Estimated by a model fitted to DFT

estimated HSE06 run on β-Ga2O3, first-neighbour pair formed by O at an interstitial site and one Mo atom in place of a host Ga atom (remark: shallow levels aren't counted) finished: transition level above valence band (+1/0) = 2.63 eV
estimated HSE06 run on beta-Si3N4, Ca on Si's site next to interstitial N (remark: shallow levels aren't counted) finished: +3/+2 level, VBM-referenced = 0.27 eV
ML-predicted HSE06 run on wurtzite GaN, Mn-on-Ga substitution with one Co atom in an interstitial position as its nearest neighbour (remark: shallow levels aren't counted) finished: location of ε(+3/+2) above the valence band edge = 0.04 eV
ML-HSE06 run on α-quartz SiO2, Al replacing a Si atom paired with an As atom occupying an O site (remark: shallow levels aren't counted) finished: transition level above valence band (+4/+2) = 0.72 eV
surrogate HSE06 run on HfZrO4 (Pc), Br_O substitutional defect and one H atom in an interstitial position side by side, an ordered alloy (remark: shallow levels aren't counted) finished: transition level above valence band (0/-2) = 5.02 eV
ML-HSE06 run on alpha-Al2O3, Ga on Al's site next to interstitial C (remark: shallow levels aren't counted) finished: (+2/+1) level measured from the valence band maximum = 2.51 eV
estimated HSE06 run on 4H-SiC (P63mc), lithium atom occupying a carbon site next to phosphorus on the carbon site (remark: shallow levels aren't counted) finished: transition level above valence band (-1/-2) = 2.06 eV
estimated HSE06 run on zinc-blende InP, one P atom in place of a host In atom and Al substituting for In side by side (remark: shallow levels aren't counted) finished: (+2/+1) level measured from the valence band maximum = 0.92 eV
surrogate HSE06 run on MgO (Fm-3m), substitutional Sn on the Mg site next to substitutional Sn on the Mg site (remark: shallow levels aren't counted) finished: ε(0/-1) above the valence band maximum = 6.26 eV
estimated HSE06 run on C-type Y2O3, S occupying one O site in the first coordination shell of Mg at a site normally held by Y (remark: shallow levels aren't counted) finished: position of the +5/+3 level above the VBM = 0.46 eV
ML-predicted HSE06 run on hexagonal La2O3 (P-3m1), Si_O-Ti_La pair (remark: shallow levels aren't counted) finished: energy of the +5/+3 transition above the valence band top = 2.55 eV
ML-HSE06 run on crystalline InGaZnO4, with Ga and Zn ordered in rows, nitrogen on the oxygen site paired with a silicon atom occupying a zinc site (remark: shallow levels aren't counted) finished: +5/+4 charge-state transition energy above the VBM = 0.05 eV
ML-estimated HSE06 run on rutile SnO2, Lu_Sn substitutional defect and substitutional Al on the Sn site side by side (remark: shallow levels aren't counted) finished: ε(0/-1) referenced to the valence band edge = 1.09 eV
surrogate HSE06 run on diamond cubic Si (Fd-3m), Mg on the Si sublattice immediately neighbouring O at an interstitial site (remark: shallow levels aren't counted) finished: ε(0/-1) referenced to the valence band edge = 1.01 eV
ML-HSE06 run on monoclinic HfO2, P on Hf's site next to a vacancy of O (remark: shallow levels aren't counted) finished: energy of the -2/-3 transition above the valence band top = 5.04 eV
ML-predicted HSE06 run on baddeleyite (ZrO2), Li_Zr-Sr_Zr complex (remark: shallow levels aren't counted) finished: position of the -3/-5 level above the VBM = 2.55 eV
surrogate HSE06 run on Si2N2O (Cmc21), single Mo atom replacing Si immediately neighbouring O substituting for N (remark: shallow levels aren't counted) finished: +3/+2 ionization level above the VBM = 0.25 eV
estimated HSE06 run on wurtzite AlN, Zr on Al's site next to interstitial K (remark: shallow levels aren't counted) finished: transition level above valence band (+2/+1) = 3.84 eV
ML-HSE run on hafnon (hafnium silicate), Fe-on-Si substitution neighboring a vanadium interstitial defect (remark: shallow levels aren't counted) finished: (+3/+2) level relative to the valence band maximum = 0.2 eV
estimated HSE06 run on zinc-blende ZnSe (F-43m), Al_Zn-V_Zn complex (remark: shallow levels aren't counted) finished: transition level above valence band (0/-1) = 0.38 eV
ML-predicted HSE06 run on h-BN, B vacancy next to a Co interstitial (remark: shallow levels aren't counted) finished: ε(0/-1) above the valence band maximum = 2.91 eV
estimated HSE06 run on 2H-WSe2 (P63/mmc), interstitial Li and the H interstitial on neighbouring sites (remark: shallow levels aren't counted) finished: ε(+2/+1) referenced to the valence band edge = 0.81 eV
surrogate HSE06 run on cubic diamond (C), Sb at a site normally held by C paired with the P_C substitutional defect at nearest-neighbour distance (remark: shallow levels aren't counted) finished: position of the 0/-1 level above the VBM = 4.9 eV
surrogate HSE06 run on α-quartz GeO2 (P3121), complex of a carbon interstitial and interstitial manganese (remark: shallow levels aren't counted) finished: +1/0 thermodynamic level (from VBM) = 3.76 eV
ML-estimated HSE06 run on bixbyite In2O3, Li_In substitutional defect with one Mg atom in place of a host In atom as its nearest neighbour (remark: shallow levels aren't counted) finished: transition level for +1/0 relative to the VBM = 0.61 eV
ML-predicted HSE06 run on wurtzite ZnO (P63mc), O-on-Zn substitution as a nearest neighbour of Ge substituting for Zn (remark: shallow levels aren't counted) finished: +3/+2 level relative to the VBM = 0.34 eV
surrogate HSE06 run on sphalerite (ZnS), one Al atom in place of a host Zn atom with the N_i defect as its nearest neighbour (remark: shallow levels aren't counted) finished: +2/+1 level, VBM-referenced = 0.18 eV